1. perovskite ScGdO3, neutral Sc vacancy defect, Sc-rich: ML-r²SCAN formation energy 13.99 eV
2. KSi3As3 (Pmn21): ML-r²SCAN isotopically pure average lattice thermal conductivity at 300 K (r2SCAN, BTE) 2.74 W m⁻¹ K⁻¹
3. LiYF4(101)–TiN(001) interface: ML-r²SCAN+rVV10 (remark: this method failed a lab check) ideal work of separation 0.71 J m⁻²
4. K2Zn(H2P2O7)2·2H2O (P-1), N incorporated on the O sublattice: ML-HSE (remark: further charges may be stable) acceptor ionization energy (−/0) 2.51 eV
5. Ir2LiO4 (P2/m): ML-r²SCAN plasma energy 2.67 eV
6. junction between In0.4375Al0.125Ga0.4375As and ZnS1−xTex (x = 0.6875) on InP(001): ML-HSE06 + SOC (remark: this method failed a lab check) CBM of ZnS0.3125Te0.6875 relative to In0.4375Al0.125Ga0.4375As 0.75 eV
7. Bi3NiTb3Se4 (F-43m): ML-r²SCAN (remark: without LO-TO splitting) top zone-centre optical mode 193 cm⁻¹
8. melt-quenched amorphous S30Sb37Se33: ML-r²SCAN with HSE06's shift (remark: a learned potential made the glass; this method failed a lab check) predicted optical band gap Eg from the Tauc plot 1.55 eV